These calculated values have been blurred a little, so none is exact.

The approximate HSE06 functional places the binding energy of the complex (neutral pair from neutral constituents, positive = bound) for the (Si_Zn + H_i) complex in B4 ZnO at -0.34 eV.
When the (S_N + S_N) complex in wurtzite AlN (P63mc) is treated with approximate HSE06, the binding energy of the complex (neutral pair from neutral constituents, positive = bound) is 1.1 eV.
The approximate HSE06 functional places the binding energy of the complex (neutral pair from neutral constituents, positive = bound) for a vacancy of O next to a vacancy of O in Si2N2O (Cmc21) at about 0.23 eV.
Q: What is the approximate HSE06 binding energy of the complex (neutral pair from neutral constituents, positive = bound) for the (Ga_As + Te_As) complex in zinc-blende GaAs? A: about 1.50 eV.
Approximate HSE06 binding energy of the complex (neutral pair from neutral constituents, positive = bound) for the (As_Si + B_Ge) complex in zinc-blende SiGe (an ordered alloy): about 1.5 eV.
Based on approximate HSE06, the binding energy of the complex (neutral pair from neutral constituents, positive = bound) for C on N's site next to a vacancy of N in wurtzite GaN (P63mc) is estimated at about 3.22 eV.
Within the approximate HSE06 approximation, the binding energy of the complex (neutral pair from neutral constituents, positive = bound) for the (Ca_La + Sr_La) complex in rhombohedral LaAlO3 (R-3c) takes the value about -0.52 eV.
Turning to the (Al_Zr + La_Hf) complex in HfZrO4 (Pc, an ordered alloy) (remark: the host may rearrange around Al_Zr–La_Hf(0)), the approximate HSE06 binding energy of the complex (neutral pair from neutral constituents, positive = bound) amounts to 1.18 eV.
Evaluating the binding energy of the complex (neutral pair from neutral constituents, positive = bound) for the (Ga_Zn + H_i) complex in wurtzite ZnO (P63mc) with approximate HSE06 gives about 0.3 eV.
